Properties predicted by machine learning (not first-principles results).

Re on Si(001), with segregated Er; ML-r²SCAN with HSE06 band edges (remark: this method failed a lab check; 4f levels left out); electron barrier height 0.38 eV
TaMoN on AlGaN2(000-1); ML-r²SCAN with HSE06 band edges (remark: this method failed a lab check); electron barrier height 1.92 eV
GdSi/AlN(000-1) Schottky junction; ML-r²SCAN with HSE06 band edges (remark: this method failed a lab check; 4f levels left out); electron barrier height 2.77 eV
Be5Au on GaN(000-1); ML-r²SCAN with HSE06 band edges (remark: this method failed a lab check); electron barrier height 1.09 eV
HfPt3/H-terminated diamond(110) Schottky junction; ML-r²SCAN with HSE06 band edges (remark: this method failed a lab check); electron barrier height 4.91 eV
V2Ga5/c-BN(001) Schottky junction; ML-r²SCAN with HSE06 band edges (remark: this method failed a lab check); electron barrier height 3.06 eV
CaGe2/GaP(100) Schottky junction; ML-r²SCAN with HSE06 band edges (remark: this method failed a lab check); electron barrier height 0.96 eV
TiS/Si(111) Schottky junction; ML-r²SCAN with HSE06 band edges (remark: this method failed a lab check); electron barrier height 0.32 eV